Surrogate-model predictions

film of trigonal BaSb2O6(11-20) on hexagonal MoS2(0001); surrogate r2SCAN+rVV10; work of interfacial separation: 0.31 J m⁻²
film of orthorhombic Y4C5(010) on cubic ErNiSb(110); surrogate r2SCAN+rVV10 (remark: this method failed a lab check: work of separation); work of interfacial separation: 2.36 J m⁻²
film of tetragonal Ba2PbO4(001) on antifluorite Mg2Si(110); surrogate r2SCAN+rVV10; work of interfacial separation: 1.79 J m⁻²
film of α-Ga(111) on hexagonal Ru(0001); surrogate r2SCAN+rVV10; work of interfacial separation: 3.64 J m⁻²
film of monoclinic HfZrO4(001) [ferroelectric hafnia (100)] on cubic Lu2Ti2O7(100); surrogate r2SCAN+rVV10; work of interfacial separation: 2.22 J m⁻²
Amm2 BaTiO3(100) on R-3m LiCoO2(10-14); surrogate r2SCAN+rVV10; work of interfacial separation: 2.61 J m⁻²
Fm-3m BaS(100) on P-421m BaS3(001); surrogate r2SCAN+rVV10; work of interfacial separation: 0.31 J m⁻²
film of tetragonal TiAl(110) on hexagonal Hf(0001); surrogate r2SCAN+rVV10; work of interfacial separation: 3.82 J m⁻²
film of monoclinic Ni3Sn4(001) on cubic Fe3O4(100); surrogate r2SCAN+rVV10; work of interfacial separation: 1.61 J m⁻²
Pm-3m LaPb3(110) on I4/mmm Sr2ZnN2(110); surrogate r2SCAN+rVV10 (remark: this method failed a lab check: work of separation); work of interfacial separation: 1.12 J m⁻²
Pm-3m HfRu(110) on Fm-3m Co2FeAl(110); surrogate r2SCAN+rVV10; work of interfacial separation: 4.5 J m⁻²
I4/mcm W5Si3(110) on Pm-3m YZn(110); surrogate r2SCAN+rVV10; work of interfacial separation: 3.28 J m⁻²
film of bcc Na(110) on tetragonal V3B2(201); surrogate r2SCAN+rVV10; work of interfacial separation: 1.4 J m⁻²
P213 RhSi(110) on P63/mcm Hf5Ge3(10-10); surrogate r2SCAN+rVV10; work of interfacial separation: 3.83 J m⁻²
film of α-Pa(110) on tetragonal Zr3Te(100); surrogate r2SCAN+rVV10; work of interfacial separation: 3 J m⁻²
ZrC(001) (rock salt type)–CuAu(101) interface; surrogate r2SCAN+rVV10 (remark: this method has passed no lab check, and failed one on pairs that react); work of separation (WoS): 2.13 J m⁻²
film of trigonal HfTe2(0001) on fcc Pb(111); surrogate r2SCAN+rVV10; work of interfacial separation: 0.49 J m⁻²
CuPd(110) on TiB(101) (FeB structure); surrogate r2SCAN+rVV10 (remark: this method has passed no lab check, and failed one on pairs that react); work of separation (WoS): 3.66 J m⁻²
film of Heusler Co2FeSi(100) on B2 YAg(110); surrogate r2SCAN+rVV10; work of interfacial separation: 3.33 J m⁻²
film of enargite Cu3AsS4(010) on cubic GaSb(110); surrogate r2SCAN+rVV10; work of interfacial separation: 0.75 J m⁻²
Pm-3m ThRh3(100) on Im-3m Cr(100); surrogate r2SCAN+rVV10; work of interfacial separation: 6.31 J m⁻²
film of fcc Cu(111) on perovskite Ti3AlC(100); surrogate r2SCAN+rVV10; work of interfacial separation: 3.17 J m⁻²
film of hexagonal Zr5Si3(0001) on orthorhombic ScGe(001); surrogate r2SCAN+rVV10; work of interfacial separation: 2.43 J m⁻²
film of cubic YZn(111) on rock-salt NdSb(100); surrogate r2SCAN+rVV10; work of interfacial separation: 1.63 J m⁻²